Surrogate-model predictions

Formula, System, Functional, Remark, (7+/5+) CTL above the VBM [eV]
baddeleyite-type HfO₂, niobium substituting for hafnium paired with tellurium substituting for oxygen (Nb_Hf–Te_O), estimated HSE06 hybrid DFT, shallow levels aren't counted, 0.68